Rough figures, taken from calculations and perturbed at random.

Here the valence band offset ΔEv (positive if lower in AlSb) for a Pm-3m PbTiO3 (100)/F-43m AlSb (100) junction is given by approximate r2SCAN+rVV10 with HSE06 band edges as -1.6 eV.
The approximate r2SCAN+rVV10 with HSE06 band edges functional places the valence band offset ΔEv (positive if lower in Al5C3N) for P4/nmm Bi2OS2(001) on P63/mmc Al5C3N(0001) at -0.58 eV.
When a-Ti0.62(Si,Ge)0.38/Si0.5Ge0.5 (contact sample 1, dopant: B on Ge, plane 2, site 2, NN: 2 Ge, 2 Si) is treated with approximate r2SCAN (VASP, unrelaxed, k points: 4), the segregation energy relative to the bulk is about -0.09 eV.
Estimated complex binding energy (Be_Al^{-1} + O_As^{+1} → (Be_Al–O_As)^{0}, energy released on pairing) for an oxygen–beryllium defect pair (O_As–Be_Al) in B3 AlAs (approximate r2SCAN): about 0.8 eV.
With approximate HSE06, the Em along [0 0 1] for interstitial carbon diffusion in monoclinic ZrO2 (q = +4) is about 0.75 eV.
The value we adopt for the approximate HSE06 (-2/-3) defect level below the bottom of the conduction band of Ta on Sn's site next to a vacancy of Sn in rutile SnO2 (P42/mnm) (remark: Ta_Sn–v_Sn can rearrange into a lower defect) is about 0.75 eV.
The value we adopt for the approximate HSE06 partitioning energy (bulk Si0.5Ge0.5 minus bulk Ge) of Cl as an interstitial at the interface of Si0.5Ge0.5 on Ge(001) (1.55×10¹⁴ per cm²) (remark: the alloy is an ordered stand-in) is -0.11 eV.
For the complex binding energy (Si_Hf^{0} + V_Hf^{-1} → (Si_Hf–V_Hf)^{-1}, energy released on pairing) for a vacancy–silicon defect pair (V_Hf–Si_Hf) in HfZrO4 (Pc, alloy with ordered site occupancy) (remark: the host may rearrange around Si_Hf–v_Hf(-1); the host may rearrange around v_Hf(-1); v_Hf can rearrange into a lower defect), the approximate HSE06 value is 1.38 eV.
